Machine-learning estimates, not calculations

| Compound | Method | Remark | Work of separation [J/m²] |
|---|---|---|---|
| PdTe2(0001) [P-3m1] deposited on Ir(110) [Fm-3m] | ML-r2SCAN+rVV10 | - | 2.69 |
| Cu3TaSe4(110) [P-43m] deposited on CaTiO3(100) [Pnma] | ML-r2SCAN+rVV10 | - | 0.81 |
| CoPt(100) [P4/mmm] deposited on Ti5Si3(0001) [P63/mcm] | ML-r2SCAN+rVV10 | - | 4.86 |
| YPt3(100) [Pm-3m] deposited on AgLaOS(001) [P4/nmm] | ML-r2SCAN+rVV10 | this method failed a lab check: work of separation | 2.28 |
| IrSi(011) [Pnma] deposited on InN(10-10) [P63mc] | ML-r2SCAN+rVV10 | this method failed a lab check: work of separation | 3.07 |
| LaPb3(110) [Pm-3m] deposited on PrMg(111) [Pm-3m] | ML-r2SCAN+rVV10 | - | 1.88 |
| MoSi2(110) [I4/mmm] deposited on ZrTe5(010) [Cmcm] | ML-r2SCAN+rVV10 | - | 0.9 |
| TiAl(101)/YF3(111) (β-YF3 structure) | ML-r2SCAN+rVV10 | this method failed a lab check: a work of adhesion's change between two substrates | 0.76 |
| I41md TaAs(001) on I-42m Zr3GeO8(001) | ML-r2SCAN+rVV10 | this method failed a lab check: work of separation | 1.23 |
| P63/mmc Ti3AlC2(0001) on I4/mcm Hf2Si(211) | ML-r2SCAN+rVV10 | - | 4.02 |
| Im-3m Ta(110) on Pnma GeS(001) | ML-r2SCAN+rVV10 | this method failed a lab check: work of separation | 2.51 |
| CeO2(110) [Fm-3m] deposited on NdAlO3(10-14) [R-3c] | ML-r2SCAN+rVV10 | - | 1.69 |
| Cu(100) [Fm-3m] deposited on In2Ge2O7(110) [C2/m] | ML-r2SCAN+rVV10 | this method failed a lab check: work of separation | 1.51 |
| BaZnF4(010) [Cmc21] deposited on HfO2(100) [P42/nmc] | ML-r2SCAN+rVV10 | - | 0.98 |
| C(0001) [P63/mmc] deposited on BN(111)A [F-43m] | ML-r2SCAN+rVV10 | this method failed a lab check: work of separation | 0.49 |
| Ag3Sn(100) [Pmmn] deposited on SrPd5(0001) [P6/mmm] | ML-r2SCAN+rVV10 | - | 3.15 |
| TaP(101) [I41md] deposited on HfTe2(0001) [P-3m1] | ML-r2SCAN+rVV10 | - | 0.52 |
| R-3m PdCoO2(0001) on P63/mmc Na3As(10-10) | ML-r2SCAN+rVV10 | this method failed a lab check: work of separation | 2.07 |
| NiSb2(010) [Pnnm] deposited on Mo3B2(110) [P4/mbm] | ML-r2SCAN+rVV10 | - | 2.86 |
| Pd(001)/Ti-terminated Ti2AlC(0001) (211 MAX structure) | ML-r2SCAN+rVV10 | this method has passed no lab check, and failed one on pairs that react | 5.84 |
| Pt(111) [Fm-3m] deposited on LaZn(110) [Pm-3m] | ML-r2SCAN+rVV10 | - | 4.2 |
| Pnnm FeAs2(010) on Immm CsS(010) | ML-r2SCAN+rVV10 | - | 0.5 |
| LaCuOS(102) [P4/nmm] deposited on KH(110) [Fm-3m] | ML-r2SCAN+rVV10 | - | 0.72 |
| Pm-3m LaPb3(100) on Fm-3m Pt(111) | ML-r2SCAN+rVV10 | - | 3.42 |
| LiTl(100) [Pm-3m] deposited on InAs(110) [F-43m] | ML-r2SCAN+rVV10 | this method failed a lab check: work of separation | 1.11 |
| I41/amd Sn(101) on Cmcm ScSi(111) | ML-r2SCAN+rVV10 | - | 1.51 |
| TmAu(100) [Pm-3m] deposited on Bi2Ir2O7(100) [Fd-3m] | ML-r2SCAN+rVV10 | - | 4.34 |
| Ag2F(10-10) [P-3m1] deposited on NiSi(001) [Pnma] | ML-r2SCAN+rVV10 | - | 2.08 |
| LiZn(110) [Fd-3m] deposited on Co2MnSn(110) [Fm-3m] | ML-r2SCAN+rVV10 | - | 2.88 |
| I4/mcm Ta5Si3(110) on P-6m2 TaN(11-20) | ML-r2SCAN+rVV10 | - | 4.19 |
| Pbam Ru5Si3(110) on Pm-3n Cr3Si(110) | ML-r2SCAN+rVV10 | - | 5.8 |
| NiGe(101) [Pnma] deposited on Hf3Ge2(100) [P4/mbm] | ML-r2SCAN+rVV10 | - | 3.3 |